ML-HSE06+SOC predicts that Al0.125Ga0.875Sb/ZnSe0.0625Te0.9375 on In0.5Al0.5As(001) (remark: this method failed a lab check) has an electron barrier from the first layer into the second of 0.36 eV.
ML-HSE06+SOC gives Al0.375Ga0.625As0.8125P0.1875/AlP on Al0.9375Ga0.0625As(001) (remark: this method failed a lab check) an electron barrier from the first layer into the second of -0.63 eV.
ML-HSE06+SOC gives In0.4375Ga0.5625P/Ge on GaAs0.3125Sb0.6875(001) (remark: this method failed a lab check) an electron barrier from the first layer into the second of -0.37 eV.
ML-HSE06+SOC gives ZnSe0.875Te0.125/Si0.96875Ge0.03125 on AlAs(001) (remark: this method failed a lab check) an electron barrier from the first layer into the second of -0.60 eV.
ML-HSE06+SOC predicts that the Ga0.75In0.25As/Al0.5Ga0.5As0.625Sb0.375 heterojunction on a (001) GaAs substrate (remark: this method failed a lab check) has an electron barrier from the first layer into the second of 0.54 eV.
ML-HSE06+SOC predicts that In0.0625Ga0.9375N/Al0.875Ga0.125N on Mg0.0625Zn0.9375O(0001) (remark: this method failed a lab check) has an electron barrier from the first layer into the second of 1.23 eV.
ML-HSE06+SOC gives the Ga0.5625Al0.4375As/Al0.875In0.125As heterojunction on a (001) GaAs substrate (remark: this method failed a lab check) an electron barrier from the first layer into the second of -0.23 eV.
ML-HSE06+SOC gives the In0.25Al0.125Ga0.625As/MgS0.3125Se0.4375Te0.25 heterojunction on a (001) InP substrate (remark: this method failed a lab check) an electron barrier from the first layer into the second of 0.84 eV.